At the ML-GGA-PBEsol level, Fe8 Sc7 V2 Zr3 in Imm2 shows a bulk resistivity at room temperature of 93 micro-ohm cm.
According to ML-r²SCAN, HoAu2Ge2 in I4/mmm has a G of 25 GPa.